TiMn4Co4Ni2Sn (#59) was studied in ML-r2SCAN, where its spin polarisation of the current equals 75 %.
Within ML-r2SCAN, Hf2Zr3Cu5Rh10 (#4) is found to have a spin polarisation of the current of 1 %.
Within ML-r2SCAN, ZrVCu4 (#164) is found to have a spin polarisation of the current of -9 %.
Within ML-r2SCAN, CrIrSc2 (#225) is found to have a spin polarisation of the current of 16 %.
Within ML-r2SCAN+rVV10, CaIn6Cu2Te12 (#11) is found to have a spin polarisation of the current of 3 %.
Within ML-r2SCAN, Sc5Zn5Ru (R-3m) is found to have a spin polarisation of the current of 0 %.
Te3Ir4Pt2Se9 (P4/mmm) was studied in ML-r2SCAN, where its spin polarisation of the current equals 11 %.
Within ML-r2SCAN, Sc6Co5Si3B3As (#11) is found to have a spin polarisation of the current of 15 %.
LaCuAlSi2 (P1) was studied in ML-r2SCAN, where its spin polarisation of the current equals 7 %.
Ta2MnAs2Se6 (#12) was studied in ML-r2SCAN+rVV10, where its spin polarisation of the current equals -1 %.
Within ML-r2SCAN, Ni3AsSe (#26) is found to have a spin polarisation of the current of 14 %.
Within ML-r2SCAN, La3CaIr8 (#160) is found to have a spin polarisation of the current of 3 %.
Within ML-r2SCAN, Zn3Ni3Ru2 (Pmmm) is found to have a spin polarisation of the current of 22 %.
V5Ga6Ni (#71) was studied in ML-r2SCAN, where its spin polarisation of the current equals -5 %.
V3Ir2Ga3 (#71) was studied in ML-r2SCAN, where its spin polarisation of the current equals -5 %.
Fe4Al (#87) was studied in ML-r2SCAN, where its spin polarisation of the current equals 74 %.
Within ML-r2SCAN, CaGdSc2Ti2Si4 (#12) is found to have a spin polarisation of the current of 12 %.
Within ML-r2SCAN, MnAl8Cr7Ga16Ru32 (#123) is found to have a spin polarisation of the current of -20 %.
MgNi4Al (F-43m) was studied in ML-r2SCAN, where its spin polarisation of the current equals 10 %.
Within ML-r2SCAN, FeNi15In4 (#123) is found to have a spin polarisation of the current of 46 %.
CaCuNiO4 (#62) was studied in ML-r2SCAN, where its spin polarisation of the current equals 100 %.
Within ML-r2SCAN, Ta2Ru3Si (#194) is found to have a spin polarisation of the current of 1 %.
Ni3CoS6 (R3) was studied in ML-r2SCAN, where its spin polarisation of the current equals 96 %.
Within ML-r2SCAN, Ti12IrPd9Rh2 (I4/mmm) is found to have a spin polarisation of the current of -1 %.
Sr5NbNi2Pd3Au2 (#3) was studied in ML-r2SCAN, where its spin polarisation of the current equals -4 %.
Within ML-r2SCAN, Hf2TiFe9Pd8Rh4 (#123) is found to have a spin polarisation of the current of 36 %.
Hf2Fe3Bi (P63/mmc) was studied in ML-r2SCAN, where its spin polarisation of the current equals 35 %.
Within ML-r2SCAN, Mn5Co6Ga (Cmmm) is found to have a spin polarisation of the current of 82 %.
Within ML-r2SCAN, Ti2RhNi3 (Fddd) is found to have a spin polarisation of the current of 2 %.
Sc2Co5GeB2 (P4/mbm) was studied in ML-r2SCAN, where its spin polarisation of the current equals 44 %.
Within ML-r2SCAN, Nb3Co4Ge2Sn2 (#71) is found to have a spin polarisation of the current of 23 %.
InRhNi6 (#123) was studied in ML-r2SCAN, where its spin polarisation of the current equals 52 %.